Approximate values from a learned model for materials that may not exist

| compound | symmetry | system | theory | surface formation energy [J/m²] |
|---|---|---|---|---|
| NdRuBN | P4/nmm, #129 | (001) surface | ML-r²SCAN | 1.23 |